A fitted model's guesses for real and hypothetical materials (not first-principles results).

Task: estimate the ML-r²SCAN+rVV10 result for Mo(110) on B-ended HfB2(0001) (aluminium diboride structure) (remark: this method failed a lab check).
Answer: W_sep 6.12 J m-2

Task: estimate the ML-r²SCAN+rVV10 result for Os(0001) on Hf-terminated orthorhombic perovskite-structured SrHfO3(101) (remark: this method failed a lab check).
Answer: W_sep 1.62 J m-2

Task: estimate the ML-r²SCAN+rVV10 result for Al(111) on Al-ended AlB2(0001) (aluminium diboride structure) (remark: this method failed a lab check).
Answer: W_sep 1.95 J m-2

Q: What does ML-r²SCAN+rVV10 give for CuPd(110) on FeSi-structured RhSi(110) (remark: this method failed a lab check)?
A: The W_sep is 3.34 J m-2.